{"compound": "O6PbTa2", "space_group": "Pmmm", "method": "ML-r2SCAN", "mean lattice thermal conductivity with one isotope of each element at 300 K by the Boltzmann equation in r2SCAN [W/(m K)]": 3.4}
{"compound": "CoIn3Pt2Zr2", "space_group": "Cm", "method": "ML-r2SCAN", "bulk modulus [GPa]": 134}
{"compound": "Cu2MoO3", "space_group": "P3", "method": "ML-r2SCAN", "energy of formation [eV per atom]": -1.30}
{"compound": "amorphous Si88Ni12 oxynitride with 14% N", "method": "ML-r2SCAN with HSE06's shift", "remark": "a learned potential made the glass; this method failed a lab check", "predicted Tauc gap [eV]": 5.05}